Estimates for ideal, clean interfaces

surrogate r2SCAN+rVV10 run on WC-type ZrTe(11-20)/trigonal Sb₂Te(0001) interface finished: interface separation energy = 0.91 J m⁻²
surrogate r2SCAN+rVV10 run on hexagonal Be(0001)/rhombohedral CaCN₂(01-12) interface (remark: this method failed a lab check: work of separation) finished: interface separation energy = 0.72 J m⁻²
surrogate r2SCAN+rVV10 run on AgMg(110) on GaPO4(01−12) (berlinite structure) (remark: this method failed a lab check: a work of adhesion's change between two substrates) finished: work of interfacial separation per unit area = 1.35 J m⁻²
surrogate r2SCAN+rVV10 run on rhombohedral Sb₂Te₃(0001)/orthorhombic Ag₅SbS₄(110) interface finished: interface separation energy = 0.3 J m⁻²